Estimated by a model fitted to DFT

[surrogate r2SCAN meta-GGA] GaP (gallium(III) phosphide), vacancy-mediated C diffusion on the P sublattice, q=0: migration barrier = 2.65 eV
[estimated r2SCAN meta-GGA] Si (Fd-3m), Nb migration by the vacancy mechanism, diamond-cubic, on Si's site, paired with a vacancy of Si, charge 0: migration barrier = 2.23 eV
[ML-HSE06 hybrid DFT] quartz-type germania, Ca_Ge–Ca_Ge center (remark: shallow levels aren't counted): (1-/2-) double acceptor level above the valence band = 3.26 eV
[ML-HSE06 hybrid DFT] monoclinic ordered Hf0.5Zr0.5O2 (No. 7), Ti_Zr–C_O center, ordered alloy structure: E_bind for (C_O–Ti_Zr)^{••••••} formed from C_O^{••••••} + Ti_Zr^{×} (> 0 is attractive) = 1.06 eV